{"compound": "orthorhombic PdVTi3(110)", "space_group": "Ima2", "method": "ML-r2SCAN", "work function Φ [eV]": 3.76}